* HoTeSi in Cmcm, neutral missing Si atom (VSi), Si-rich: ML-r²SCAN E_f 1.08 eV
* β-Al0.25In0.25Ga1.5O3/β-Al1.25In0.5Ga0.25O3 on β-Ga2O3(010): an ML model of a dielectric-dependent hybrid + SOC (remark: this method failed a lab check) hole barrier from the first layer into the second layer 0.16 eV
* Ra2CoO3 in P21/c: ML-r²SCAN formation energy per atom -2.14 eV per atom
* LaIrPdAs2 in P4/nmm: ML-r²SCAN formation energy per atom -0.99 eV per atom
* NaAsSe2 in Cc, C on As's site: ML-r2SCAN with HSE06 band edges (remark: further charges may be stable) trap level Et − Ev (0/-) 0.86 eV
* MnCoAl₅ in P4/mmm, (1 1 1) slab: ML-r²SCAN WF 4.32 eV
* UGeSe in P4/nmm: ML-HSE predicted band gap 0.00 eV
* K₂HgCl₄ in Pbam: ML-DD-r2SCANH with spin-orbit coupling predicted band gap 5.34 eV
* Ir2SnSi2 in P63/mmc: ML-r²SCAN bulk modulus K 182 GPa
* stack with Tm oxide between amorphous SiO₂ and amorphous HfO₂ at a coverage of 3.6×10¹⁴ cations/cm²: ML-r²SCAN (remark: a learned potential made the glass; this method failed a lab check; the HfO2 is largely crystalline) Vt shift -0.244 V
* Cu56Pd21Pt3 in Fmmm: ML-r²SCAN intraband plasma frequency 5.36 eV
* CoSnNb₂O₈ in C2/m: ML-r2SCAN+U predicted band gap 2.26 eV
* largely disordered SrZr deposited on Al₂O₃, interfacial oxygen 4.5 nm⁻²: ML-r²SCAN (remark: a learned potential made the glass; this method failed a lab check) effective work function (EWF) 3.09 eV
* CaAl₂S₄ in Fddd, missing S atom (VS): ML-HSE (remark: further charges may be stable) trap level Et − Ev (0/-) 4.10 eV
* Nd4CuO7 in C2/m: ML-r²SCAN hole effective mass 0.95 m0
* Pb₂HfGeO₆ in R3m, (101̄4) slab: ML-r²SCAN surface energy 0.98 J/m²
* SrAgAsO₄ in Cmcm, Sn at the As position (SnAs): ML-r2SCAN with HSE06 band edges (remark: further charges may be stable) trap level Et − Ev (+/0) 0.67 eV
* AlZnFe₂Ge₄N₉ in R3̄m: ML-r2SCAN+D4 shear modulus 124 GPa
* CaCu₄Al in Cmmm, (0 1 0) slab: ML-r²SCAN surface energy 1.24 J/m²
* amorphous W42Zn32Ag26 oxide: ML-r2SCAN with HSE06's shift (remark: a learned potential made the glass; this method failed a lab check) predicted optical gap E_opt from Tauc extrapolation 3.77 eV
* Ag₂MgSiSe₃S in Cm: ML-r²SCAN (remark: without LO-TO splitting) highest-frequency Γ mode without LO–TO splitting 463 1/cm
* Zn–In–Ge–O glass (30.5 at.% Zn, 12.3 at.% In, 2.7 at.% Ge and 54.4 at.% O): ML-r2SCAN+rVV10 (remark: a learned potential made the glass) dens. 5.93 g/cm³
* BaHgCr2O8 in P-1: ML-r²SCAN low-frequency dielectric constant 11.5
* Nd₂Co₇B₃ in P6/mmm, (112̄1) slab: ML-r²SCAN WF 3.64 eV
* Mg₁₉In₂Co₃Pd₄Au₁₂ in P4/mbm: ML-r²SCAN intraband plasma frequency 4.75 eV
* Mo(110) on SrO₂(001): ML-r2SCAN+rVV10 with HSE06 band edges (remark: this method failed a lab check) Schottky barrier height for electrons 3.33 eV
* TaN on AlGaN2(0001): ML-r²SCAN specific interfacial energy -1.09 J/m²
* GeSeS glass (atomic ratio Ge:Se:S = 19:24:57): ML-r2SCAN+rVV10 (remark: a learned potential made the glass) tensile modulus 11.4 GPa
* CeTh₇O₁₆ in P4̄3m: ML-r²SCAN low-frequency dielectric constant 24.1
* Na2AlWO5F in Imma: ML-r²SCAN predicted band gap 3.88 eV
* Ti₄CrNi₁₅Bi₃O₃₂ in P2₁: ML-r2SCAN+U hole effective mass 9.6 m0
* Mg₅Pt₆ in P1, (1 2 2̄) slab: ML-RPBE RPBE-calculated oxygen adsorption energy ΔE_O* 0.00 eV